Crystal & Space group & Functional & ΔHf [eV atom⁻¹] \\
\hline
tetragonal Sr2NiIrPb6O15 & I-4, tetragonal & ML-DFT-r2SCAN & -1.39 \\
YAg3F6 & P21/c & ML-DFT-r2SCAN & -2.42 \\
trigonal TiFe2Rh2W3 & P3, trigonal & ML-DFT-r2SCAN & -0.11 \\
SrYPd2Mg2 & P-3m1 & ML-DFT-r2SCAN & -0.55 \\
orthorhombic BiGa2SbO8 & Cmmm, orthorhombic & ML-DFT-r2SCAN & -1.56 \\
monoclinic SrYGaTiO6 & Pc, monoclinic & ML-MS2 & -3.10 \\
cubic Fr2TlCrF6 & Fm-3m, cubic & ML-r²SCAN+U+rVV10 & -2.88 \\
monoclinic Y4In3Ge3Au8 & Pc, monoclinic & ML-DFT-r2SCAN & -0.66 \\
monoclinic Co7(TeO3)4Br6 & C2/c, monoclinic & ML-r²SCAN+U & -1.09 \\
trigonal HoGa7AsN7 & P3m1, trigonal & ML-DFT-HSE06 & -0.61 \\
cubic Sr4Ca4Hg2MoIr & F-43m, cubic & ML-DFT-r2SCAN & -0.17 \\
monoclinic La2CoVO6 & P21/c, monoclinic & ML-r²SCAN+U & -3.00 \\